Estimates from a network trained on simulations for known or invented materials (not simulated directly):

HfTaNi6 [P-6m2], (20-23) surface by ML-DFT-r2SCAN => surface energy 2.58 J/m2
ScCo on amorphous Al2O3 by ML-DFT-r2SCAN (remark: a learned potential made the glass; this method failed a lab check) => effective work function 3.46 eV
LaV2O6(IO3) [Pbcm] by ML-DFT-r2SCAN => mean lattice thermal conductivity with one isotope of each element at 300 K by the Boltzmann equation in r2SCAN 1.76 W/(m K)
CdS0.375Se0.5625Te0.0625/Zn0.5Mg0.5Se0.5Te0.5 heterojunction on a (001) ZnTe substrate by ML-HSE06 + spin-orbit coupling (remark: this method failed a lab check) => hole barrier from the first layer into the second -0.19 eV
Sr4Si8O17(BO3)2 [P1, no. 1] by ML-DFT-r2SCAN => static dielectric constant 6.7
Sn(100)/1L Sb2Te3 contact by ML-r²SCAN+rVV10 with HSE06 band edges (remark: this method failed a lab check) => electron barrier -0.14 eV
Ti3Cd on amorphous Al2O3 by ML-DFT-r2SCAN (remark: a learned potential made the glass; this method failed a lab check) => effective work function 3.73 eV
Cu(110)/1L TiS3 contact by ML-r²SCAN+rVV10 => unrelaxed work of separation 1.51 J/m²
Ba4Hf4MgGe4Rh7 [P4mm] by ML-DFT-r2SCAN => plasma frequency 2.40 eV
Bi2Te2O9 [Fdd2, no. 43] by ML-DFT-HSE06 (remark: without LO-TO splitting) => highest zone-center phonon 803 cm-1
Cu15Au4Si [P4/mmm], (115) surface by ML-DFT-r2SCAN => work function 4.94 eV
ScMgNiPd [F-43m, no. 216] by ML-DFT-r2SCAN => bulk modulus 109 GPa
OsRh2Ir3 [Cmmm, no. 65] by ML-DFT-r2SCAN => bulk modulus 354 GPa
Y8Ge13OsPt14 [Im-3m, no. 229] by ML-DFT-r2SCAN => resistivity at 300 K 54 μΩ cm
RbAuI2 [R-3m, no. 166] by ML-r²SCAN+rVV10 (remark: without LO-TO splitting) => highest zone-center phonon 206 cm-1
Ca6La3Y2Pd9 [P-1, no. 2] by ML-r²SCAN+rVV10 => bulk modulus 55 GPa
SrMg7Si4B6 [P1, no. 1] by ML-DFT-r2SCAN => plasma frequency 2.82 eV
potassium hexabromotellurate(IV) [P21/c, no. 14], (10-2) surface by ML-r²SCAN+rVV10 => ionization potential 6.45 eV
Y6NiTe2BrO10F3 [R3m, no. 160] by ML-r²SCAN+rVV10 => shear modulus 37.0 GPa
trilithium tantalate [C2/m, no. 12] by ML-GW (G₀W₀@r²SCAN) => estimated band gap 6.57 eV
C4H12N2O9SU [C2/m, no. 12] by ML-r²SCAN+rVV10 => hole mass 11.6 m_e
HfTiRe [Imma], (121) surface by ML-DFT-r2SCAN => work function 3.80 eV
Fm-3m Pd(100) contact on P212121 BaSiO3(001) by ML-r²SCAN+rVV10 with HSE06 band edges (remark: this method failed a lab check) => electron barrier 3.13 eV
Fe5Sb6Bi [Pmma, no. 51] by ML-DFT-r2SCAN => resistivity at 300 K 64 μΩ cm